Rough figures, taken from calculations and perturbed at random.

What does approximate r2SCAN+rVV10 with HSE06 band edges give for the conduction band discontinuity ΔE$_c$ (positive if higher in Ca$_2$Si) of Pnma Ca2Si(011) on P21/m ZrS3(001)? about 0.22 eV.
Note that the approximate r²SCAN acceptor ionization energy (1−/0) for $\mathrm{C_{Ge}}$-$\mathrm{Bi_{Ge}}$ in α-germanium is 0.20 eV.
Approximate r²SCAN (4+/6+) charge transition level above the VBM for $\mathrm{N_{O}}$-$\mathrm{Be_{Ga}}$ in beta-gallia (C2/m) (remark: Be_Ga–N_O(+6) has rearranged away from the named sites; the host may rearrange around Be_Ga–N_O(+6); Be_Ga–N_O(+6) may not be converged; Be_Ga–N_O(+4) has rearranged away from the named sites; Be_Ga–N_O(+4) may not be converged; the host may rearrange around Be_Ga–N_O(+4)): about -0.03 eV.
Here the binding energy E$_b$ (neutral pair from neutral constituents, isolated defects minus complex) for $\mathrm{N_{As}}$-$\mathrm{As_{Ga}}$ in zinc blende gallium(III) arsenide is given by approximate HSE as 1.08 eV.
For a system consisting of $\mathrm{V_{O}}$-$\mathrm{In_{Ga}}$ in β-gallia (C2/m), the approximate HSE binding energy E$_b$ (n-type limit, E$_F$ = E$_c$, isolated defects minus complex) is about 0.49 eV.
